At the ML-r²SCAN with HSE06 band edges level, Li_Mg in orthorhombic Mg8B5N10I (space group Imma) (remark: further charges may be stable) shows a (0/−) thermodynamic transition level above the valence band edge of 1.33 eV.
According to ML-r2SCAN, monoclinic Na2Ga2As3 (space group P2_1/c) has an average lattice thermal conductivity κL at 300 K without isotope scattering (Boltzmann transport equation, r2SCAN) of 1.32 W m⁻¹ K⁻¹.
According to ML-DD-RSH-CAM, Cr on Mg's site in Cu2MgGeTe4 (space group I-42m) (remark: further charges may be stable) has a (0/−) thermodynamic transition level above the valence band edge of 0.83 eV.
At the ML-r²SCAN+rVV10 with HSE06 band edges level, the cubic KBr(100)/ilmenite-type CaSnO3(0001) heterojunction shows a VBM of KBr relative to CaSnO3 of 0.06 eV.